Properties predicted by machine learning for known or invented materials

formula  space group  system  functional  remark  result
Sc5Si3 on Si(001), with segregated S  -  -  ML-r2SCAN  -  interfacial energy γ 0.26 J/m2
tetragonal Cu2 Ir1 Ni1 Pt8  P4/mmm  -  ML-r2SCAN  -  plasma frequency ω_p 5.02 eV
monoclinic Co1 K2 O4 Zn1  Pc  -  ML-HSE06  -  predicted VBM–CBM gap 2.96 eV
tetragonal Bi2 Ni1 Y1  P4/nmm  (111) facet  ML-r2SCAN  -  specific surface energy 0.67 J/m2
monoclinic Bi2 O11 Si4  P2/c  -  ML-HSE06  -  high-frequency relative permittivity 3.06
rhombohedral Al1 O4 P1  R-3  (11-20) facet  ML-r²SCAN+U  -  VBM depth below vacuum 8.02 eV
cubic KCl(100) on a tetragonal CaMoO4(001) substrate, coincidence cell 2  -  -  ML-r²SCAN+rVV10 with HSE06 band edges  -  band offset VBM(KCl) − VBM(CaMoO4) 0.38 eV
trigonal P1 S1 Sc1 Zn1  P3m1  -  ML-r²SCAN+rVV10  -  heat of formation -1.30 eV per atom
amorphous Si19Te76Ga5  -  -  ML-r²SCAN+D3  a learned potential made the glass  per-atom formation energy 0.00 eV per atom
melt-quenched amorphous GaSbS (atomic ratio Ga:Sb:S = 7:27:66)  -  -  an ML model of a learned potential  -  ρ 3.75 g/cm3
melt-quenched amorphous Si–Al–O–N (32.8 at.% Si, 3.2 at.% Al, 51.2 at.% O and 12.8 at.% N)  -  -  ML-HSE06  a learned potential made the glass  predicted energy gap including band tails 5.06 eV
Ga(010) on MgTiO3(10−14) (ilmenite structure)  -  -  ML-r²SCAN+rVV10  this method failed a lab check  interfacial cleavage energy 0.74 J/m2